formula, symmetry, system, theory, remark, result
Mn3Al3CuNi3Pd12, Fddd, -, ML-r2SCAN, -, unscreened plasma frequency 3.93 eV
KCd(OCN)3, Pnma, "C migration by the vacancy mechanism, charge: 3, path: the easiest", ML-r2SCAN on a learned potential's paths, -, activation energy for migration 1.00 eV
trititanium aluminide (0001)/AlGaAs2(100) [zincblende (110)] interface, -, -, ML-r2SCAN+rVV10 with HSE06 band edges, this method failed a lab check, Schottky barrier to the conduction band 0.63 eV
"amorphous Si–B–O–N (35.4 at.% Si, 3.1 at.% B, 33.8 at.% O and 27.7 at.% N)", -, -, ML-r2SCAN with HSE06's shift, a learned potential made the glass; this method failed a lab check, estimated Tauc optical gap 5.14 eV
Ba6Bi3Rh3W4N5, P4/mmm, -, ML-r2SCAN+rVV10, -, formation energy per atom -0.79 eV per atom
Mg3Sr–amorphous silica interface, -, -, ML-r2SCAN, a learned potential made the glass, unrelaxed Wad 1.99 J/m^2
dimolybdenum boride–N-terminated diamond(110) interface, -, -, ML-r2SCAN with HSE06 band edges, this method failed a lab check, Schottky barrier to the conduction band 2.55 eV
Ba3Dy2Ti3Cl20F4, P-1, -, ML-r2SCAN, -, average electron effective mass 14.5 m₀
MnFeRuGe(310), F-43m, -, ML-r2SCAN, -, surface energy per unit area 1.93 J/m^2
SbAlTe3(11-1), Cc, -, ML-PBEsol, -, ionization potential (IP) 5.15 eV
"amorphous La–Ti–Ge–Ta–O (11 at.% La, 10.3 at.% Ti, 7.5 at.% Ge, 5.5 at.% Ta and 65.8 at.% O)", -, -, ML-r2SCAN+rVV10, a learned potential made the glass, mass density (ρ) 5.60 g/cm3
Sc4C3, P42/nnm, "(101) surface, from the bulk band edges", ML-HSE06, -, ionization potential (IP) 3.23 eV
Ni2BeGa3(10-10), P63/mmc, -, ML-r2SCAN, -, work function φ 4.53 eV
Nb2Co3Ga(11-21), P63/mmc, -, ML-r2SCAN, -, work function φ 4.30 eV
Ag3In2SbSe6, P-3m1, "neutral In vacancy, In-rich", ML-r2SCAN, -, defect formation energy 1.30 eV
Cs3MgZnAs3, R-3m, -, ML-r2SCAN, -, ion-clamped dielectric constant 5.75
AgInGa14O24, P1, -, ML-r2SCAN, -, formation energy per atom -1.91 eV per atom
Cs3BAs2, C2/c, T = 300 K, ML-r2SCAN+rVV10, -, lattice contribution to thermal conductivity in the isotopically pure limit 0.44 W m⁻¹ K⁻¹
Ag(La) alloy at 550 K, -, -, ML-r2SCAN, -, free energy change per solute atom on segregation from the bulk to grain boundaries -0.94 eV
La2NiO4, P321, T = 300 K, ML-r2SCAN+U, -, lattice contribution to thermal conductivity in the isotopically pure limit 2.00 W m⁻¹ K⁻¹
Se3S4, R-3, -, ML-HSE06, -, estimated electronic band gap 2.08 eV
"germanium/SiSn (Sn fraction 0.0625), (001) orientation, at the in-plane lattice constant of Si0.03Ge0.97", -, -, ML-HSE06 + spin-orbit coupling, this method failed a lab check, conduction band offset ΔEc (positive if lower in Ge) -0.63 eV
"amorphous Ta–Pb–O (21.8 at.% Ta, 11.8 at.% Pb and 66.4 at.% O)", -, -, ML-r2SCAN+rVV10, a learned potential made the glass, energy of formation from the elements -2.64 eV per atom
amorphous Ta87Y13 oxide, -, -, ML-r2SCAN, a learned potential made the glass, static relative permittivity 18.7